According to ML-r2SCAN+rVV10, CdI2 in P-3m1 has a formation energy of -0.7 eV per atom.

According to ML-r2SCAN meta-GGA, InO in I4/mcm has a formation energy of -1.5 eV per atom.